crystal  symmetry  case  theory  remark  result
monoclinic Y2NiIr  P2_1/m  -  ML-r²SCAN  -  formation energy from the elements -0.65 eV per atom
orthorhombic ZrGe(001)/orthorhombic ZnAs(001)  -  -  ML-r2SCAN+rVV10 with HSE06 band edges  this method failed a lab check  n-type SBH 0.67 eV
rhombohedral K4YNp3S8  R-3m  at 300 K  ML-r²SCAN  -  lattice thermal conductivity κ_pure of isotopically pure material 3.5 W m-1 K-1
InAlP (In fraction 0.1875)/AlGaAs (Al fraction 0.75) (substrate: GaAs(001))  -  -  ML-HSE06 with spin–orbit coupling  this method failed a lab check  hole barrier from the first layer into the second layer -0.44 eV